Estimated by a model fitted to DFT

Task: estimate the estimated r²SCAN+rVV10 result for the cubic Si(110)/cubic Li<sub>2</sub>S(110) interface.
Answer: ideal work of separation (W<sub>sep</sub>) 1.25 J/m2

Q: What does estimated r²SCAN+rVV10 give for the orthorhombic Pt<sub>2</sub>Ge<sub>3</sub>(100)/hexagonal Mg(0001) interface?
A: The ideal work of separation (W<sub>sep</sub>) is 2.3 J/m2.

Q: What does estimated r²SCAN+rVV10 give for the orthorhombic PbZrO<sub>3</sub>(001)/cubic ScF<sub>3</sub>(100) interface?
A: The ideal work of separation (W<sub>sep</sub>) is 1.22 J/m2.

Q: What does estimated r²SCAN+rVV10 give for the cubic Rb<sub>2</sub>Te(111)/hexagonal perovskite Ba<sub>5</sub>Nb<sub>4</sub>O<sub>15</sub>(0001) interface?
A: The ideal work of separation (W<sub>sep</sub>) is 0.79 J/m2.

Task: estimate the estimated r²SCAN+rVV10 result for the CsCl-type TmTl(110)/tetragonal Nb<sub>3</sub>Si(110) interface.
Answer: ideal work of separation (W<sub>sep</sub>) 2.91 J/m2

Task: estimate the estimated r²SCAN+rVV10 result for the tetragonal Ta<sub>2</sub>B(001)/cubic TaIr<sub>3</sub>(100) interface.
Answer: ideal work of separation (W<sub>sep</sub>) 6.7 J/m2

Task: estimate the estimated r²SCAN+rVV10 result for the L10 MnPt(101)/L21 Co<sub>2</sub>FeAl(100) interface.
Answer: ideal work of separation (W<sub>sep</sub>) 3.94 J/m2

Task: estimate the estimated r²SCAN+rVV10 result for the TiO<sub>2</sub>(112) [I4<sub>1</sub>/amd]/orthorhombic SiS<sub>2</sub>(010) interface.
Answer: ideal work of separation (W<sub>sep</sub>) 0.26 J/m2